Predictions of a model fitted to DFT (not simulated directly).

ML-r2SCAN+rVV10 with HSE06 band edges gives gallium (010) in contact with tin dioxide (100) (rutile structure) an electron barrier of -0.55 eV.
ML-r2SCAN meta-GGA predicts that the Sc-Ni-Ag-Sn compound ScNiAgSn2 [P2_13, no. 198] has a bulk modulus of 96 GPa.
ML-r2SCAN meta-GGA predicts that magnesium fluoride (MgF2) [P3_121, no. 152] (at 300 K) has an isotopically pure lattice thermal conductivity of 3.8 W/(m K).
ML-r2SCAN meta-GGA predicts that paired Mo-on-Ge and Ge-on-Mo antisites in molybdenum germanide (MoGe2) [P6_222, no. 180] (charge: 0) has an energy to exchange two nearby atoms of 3.80 eV.
ML-r2SCAN+rVV10 predicts that a-Ca–As–Se (35 at.% Ca, 33 at.% As and 32 at.% Se) (remark: a learned potential made the glass) has a formation energy of -1.06 eV/atom.
ML-r2SCAN+U, with HSE06's ε∞ gives tin vanadium oxide (SnV3O9) [P-1, no. 2] a static dielectric constant of 10.5.
ML-HSE06 hybrid DFT gives a (100) slab of barium tin fluoride (BaSnF6) [Fm-3m, no. 225] (from the bulk band edges) an ionization potential of 11.12 eV.
ML-r2SCAN meta-GGA predicts that amorphous Si77B23 oxynitride with 17% N (remark: a learned potential made the glass) has a static dielectric constant of 4.20.
ML-r2SCAN meta-GGA gives the Ti5Sn3–4H-SiC (000-1) interface an interface energy of 1.39 J/m².
ML-r2SCAN with HSE06's shift predicts that amorphous Nb84B16 oxide (remark: a learned potential made the glass; this method failed a lab check) has a predicted Tauc gap of 4.18 eV.
ML-r2SCAN meta-GGA predicts that Ca3Rh4Ga2Si2 [Immm] has a shear modulus of 42.5 GPa.
ML-r2SCAN+rVV10 with HSE06 band edges predicts that monolayer HfSe2 on NbSe2 (remark: this method failed a lab check) has an electron barrier of 0.88 eV.